Task: estimate the ML-r²SCAN result for ScCu2Au4Si (Cm, monoclinic).
Answer: lowest plasma frequency ω_p 3.80 eV

Task: estimate the ML-r²SCAN result for YHfB4 (I4/mmm).
Answer: bare intraband plasma frequency ħω_p 5.13 eV

Q: What does ML-r2SCAN+U+rVV10 give for K2MoSeBr5 (I4mm, tetragonal)?
A: The predicted min. direct gap is 1.22 eV.

Task: estimate the ML-r2SCAN+rVV10 result for MgCaTa (Cmcm).
Answer: C66 22.6 GPa

Q: What does ML-r²SCAN give for NiCuAs (P4/nmm, tetragonal)?
A: The formation energy per atom including spin-orbit coupling is -0.11 eV per atom.

Task: estimate the ML-r2SCAN+rVV10 with HSE06 band edges result for a PaAs(100) contact to zinc tin arsenide (100) (remark: this method failed a lab check).
Answer: p-type SBH 0.43 eV

Q: What does ML-r²SCAN give for Co10Si4IrPd2Pt (P4/mbm)?
A: The lowest bare plasma energy over all polarisations is 3.06 eV.

Task: estimate the ML-r2SCAN+SOC result for SrBiCo2O6 (R3, rhombohedral).
Answer: magnitude of the conduction-band spin splitting 1.3 meV